Approximate values from a learned model for known or invented materials (not simulated directly):

Calculations on YSe(100) on a Sr3Ti2O7(001) substrate with ML-r2SCAN+rVV10 (remark: this method failed a lab check) yield a W_sep of 0.98 J m⁻².
Calculations on Sr2Sn(001) on a RbSmSe2(0001) substrate with ML-r2SCAN+rVV10 (remark: this method failed a lab check) yield a W_sep of 0.43 J m⁻².
Calculations on Co2MnGa(100) on a LiC(112) substrate with ML-r2SCAN+rVV10 (remark: this method failed a lab check) yield a W_sep of 2.09 J m⁻².
Calculations on Au(110) on a La2TiO5(001) substrate with ML-r2SCAN+rVV10 (remark: this method failed a lab check) yield a W_sep of 1.07 J m⁻².
With ML-r2SCAN+rVV10, we obtain for Ac(100) on a Ga2AsP(001) [zincblende (100)] substrate (remark: this method failed a lab check) a W_sep of 2.33 J m⁻².
Calculations on PtAs2(100) on a GaAs(110) substrate with ML-r2SCAN+rVV10 (remark: this method failed a lab check) yield a W_sep of 1.24 J m⁻².
With ML-r2SCAN+rVV10, we obtain for Sr(10-11) on a LaSe(100) substrate, fit 2 (remark: this method failed a lab check) a W_sep of 0.71 J m⁻².
With ML-r2SCAN+rVV10, we obtain for AgInS2(101) on a RbTmO2(10-14) substrate (remark: this method failed a lab check) a W_sep of 0.69 J m⁻².